Estimated by a model fitted to DFT

1. cubic CaF<sub>2</sub> (Fm-3m, #225), Au<sub>i</sub> diffusion, fluorite-type, singly negative: ML-estimated r2SCAN migration barrier 0.94 eV
2. orthorhombic HfO<sub>2</sub> (Pca2<sub>1</sub>, #29), C<sub>i</sub> diffusion, polar orthorhombic, doubly positive: surrogate r2SCAN migration barrier 1.08 eV
3. ZnSe (F-43m), Ge migration by the interstitial mechanism, zinc-blende, charge -2: estimated r2SCAN migration barrier 0.89 eV
4. cubic InP (F-43m, #216), Al<sub>i</sub> diffusion, zinc-blende, triply positive: ML-r2SCAN migration barrier 1.57 eV
5. cubic CoSi<sub>2</sub> (Fm-3m, #225), migration of the Sn<sub>Si</sub>–Va<sub>Si</sub> pair, fluorite-type: ML-estimated r2SCAN migration barrier 2.16 eV
6. rhombohedral AlLaO<sub>3</sub> (R-3c, #167), S<sub>i</sub> diffusion, rhombohedral, doubly negative: estimated HSE06 migration barrier 1.29 eV
7. orthorhombic TiSi<sub>2</sub> (Fddd, #70), F<sub>i</sub> diffusion, C54: surrogate r2SCAN migration barrier 0.74 eV
8. hexagonal ZnO (P6<sub>3</sub>mc, #186), Ar<sub>i</sub> diffusion, wurtzite, net charge 0: ML-estimated r2SCAN migration barrier 0.8 eV